ML-HSE06 on a learned potential's paths gives sulfur hopping between interstitial positions in orthorhombic GaS in #58 (path: the easiest) an E_mig of 0.85 eV. ML-r²SCAN+rVV10 with HSE06 band edges gives a film of PtCoO2 (01-12) on Sr2GeSe4 (100), lattice match 2 (remark: this method failed a lab check) an electron injection barrier of 1.34 eV. ML-DFT (r2SCAN) gives the (010) surface plane of triclinic MnSiP5 in #2 a specific surface energy of 1.20 J m⁻². ML-HSEsol gives CaGaF5 in C2/c an estimated bandgap of 8.53 eV. ML-r²SCAN with HSE06 band edges gives Li_Zn in orthorhombic Sr2ZnO3 in #62 (in the growth that favours it most) (remark: further charges may be stable) a defect formation energy with EF halfway between the VBM and CBM of -0.32 eV. ML-DFT (r2SCAN) predicts that the (102) surface plane of tetragonal KCrRe2O6 in #123 has a specific surface energy of 1.43 J m⁻². ML-DFT (r2SCAN) gives triclinic La3InCrS7 in #1 a B0 of 58 GPa. ML-r²SCAN, quasi-harmonic to first order predicts that monoclinic Ca2Mg3O8 in #12 has an average linear CTE at 300 K (r2SCAN) of 9.9 ×10⁻⁶ K⁻¹. ML-hybrid DFT (HSE06) predicts that P_In in tetragonal AlIn2GaP4 in #115 (remark: further charges may be stable) has an acceptor ionization energy (0/-1) of 1.86 eV. ML-r²SCAN+rVV10 predicts that Ti5Si3 (10-10)/BaSnO3 (110) (remark: this method failed a lab check) has a work of separation of 4.02 J m⁻². ML-HSE06 + spin-orbit coupling predicts that the Al0.6875In0.3125As/GaSb0.375As0.625 heterojunction, pseudomorphic on InP(001) (remark: this method failed a lab check) has a CBO (second layer relative to the first layer) of -0.40 eV. ML-DFT (r2SCAN) gives the (010) surface plane of orthorhombic Ag2GeS3 in #19 an ionization potential (IP) of 5.94 eV. ML-DFT (r2SCAN) gives Mn/V site exchange in hexagonal MnVSi in #189 (charge: 0) an energy cost of swapping two nearby atoms of 0.67 eV. ML-r²SCAN+rVV10 gives non-crystalline GaBCH (atomic ratio Ga:B:C:H = 11:3:71:15, mass density 2.376 g cm⁻³) (remark: a learned potential made the glass) a per-atom formation energy of 0.41 eV/atom. ML-DFT (r2SCAN) gives monoclinic Sr4Ca4W4Au in #15 a plasma energy of 1.98 eV. an ML model of a dielectric-dependent hybrid + spin-orbit coupling predicts that Sr0.5Pb0.5TiO3/Ba0.5Ca0.5HfO3 on KTaO3(001) (remark: this method failed a lab check) has a CBO (second layer relative to the first layer) of 1.98 eV. ML-r²SCAN+rVV10 gives the (111) surface plane of tetragonal La8Sb7As in #123 a vacuum work function of 3.63 eV. ML-DFT (r2SCAN) predicts that SrNb2O(As4O13)(As2O7) in C2/m has a mh* of 6.3 m_0. ML-r²SCAN+rVV10 with HSE06 band edges predicts that H_i in monoclinic TeO2 in #15 (remark: further charges may be stable) has a charge-state transition level (+1/0) referenced to the VBM of 2.75 eV. ML-DFT (r2SCAN) gives HfSeAl2 in P4/mmm a formation energy of -0.50 eV/atom. ML-DFT (r2SCAN) gives monoclinic Na3AgSb4S8O32 in #9 an electron effective mass of 4.2 m_0. ML-DFT (r2SCAN) predicts that trigonal Ta3VCr7Al in #156 has an estimated bandgap of 0.00 eV. ML-r²SCAN+rVV10 gives two-layer Mn2PtSe4 (remark: this method failed a lab check) a work of separation of 0.449 J m⁻². ML-DFT (r2SCAN) gives v_N^{0} in orthorhombic Be2InSbN4 in #31 (N-rich) a formation energy of 1.20 eV.